Estimates, from a fitted model

# ML-estimated shear modulus [gigapascals]; ML-estimated linear thermal expansion coefficient [10⁻⁶/K]; ML-estimated formation enthalpy [eV atom⁻¹]; ML-estimated mean atomic volume [Å³]; ML-estimated Young's modulus [GPa]
Er4Ge2Se3O7: 51, 10.3, -2.8, 15.41, 129
Ba2YZn3O7: 50, 10.7, -2.6, 14.76, 132
Hf3Si0.53Ge0.47C2: 130, 7.8, -1.0, 14.34, 304